Estimates from a network trained on simulations for real and hypothetical materials (not simulated directly):

ML-DFT (r2SCAN) run on OsNb/amorphous HfO2 interface, with 4.5 interfacial O atoms per nm² (remark: a learned potential made the glass; this method failed a lab check) finished: effective work function = 4.30 eV
ML-r2SCAN+rVV10 run on cesium indium antimonide CsInSb (No. 12) finished: bulk modulus = 21.3 GPa
ML-hybrid DFT (HSE06) run on Ca3V2H4Si2O8 (No. 142), O_{i} defect (remark: further charges may be stable) finished: transition level above valence band (+1/0) = 0.49 eV
ML-r2SCAN+rVV10 run on amorphous Sn43Mg36La21 oxide (remark: a learned potential made the glass) finished: formation energy = -2.53 eV/atom
ML-DFT (r2SCAN) run on amorphous Si64Sc19Al12La5 oxynitride with 21% N (remark: a learned potential made the glass) finished: formation energy = -2.68 eV/atom
ML-GW (G0W0 from r2SCAN) run on TaC2O6 (No. 2) finished: estimated band gap = 5.25 eV
ML-r2SCAN+rVV10 run on Ag2AuGeSe4 (No. 82) finished: estimated band gap = 0.00 eV
an ML model of a dielectric-dependent hybrid + SOC run on β-Al1.25In0.25Ga0.5O3/β-(Al0.25Ga0.75)2O3 interface, strained to β-In2O3 (010) (remark: this method failed a lab check) finished: electron barrier from the first layer into the second = -0.32 eV
ML-DFT (r2SCAN) run on intermetallic Ga4Pd11Pt4Au (No. 53) finished: estimated band gap = 0.00 eV
ML-r2SCAN with HSE06 band edges run on MgTi2O2(AsO4)2 (No. 14), Li_{Mg} defect, growth conditions most conducive to defect formation (remark: further charges may be stable) finished: formation energy with Fermi level in mid gap = 0.75 eV
ML-DFT (r2SCAN) run on Cs2Si4Sn2O13 (Pmmn) finished: static permittivity = 7.1
an ML model of a dielectric-dependent hybrid + SOC run on PbSnO3/KTaO3 on SrTiO3(001) (remark: this method failed a lab check) finished: electron barrier from the first layer into the second = -0.09 eV
ML-DFT (r2SCAN) run on Cd2Si9At4Ir6 (101) surface (No. 82) finished: ionization energy = 4.85 eV
ML-DFT (r2SCAN) run on scandium nickel boride ScNi6B4 (No. 121) finished: energy of formation = -0.40 eV/atom
ML-r2SCAN with HSE06 band edges run on Ba2VP3 (Cmce), interstitial Ba, in the growth that favours it most (remark: further charges may be stable) finished: formation energy with Fermi level in mid gap = 2.53 eV
ML-DFT (r2SCAN) run on titanium gold boride TiAuB3 (No. 63) finished: estimated band gap = 0.00 eV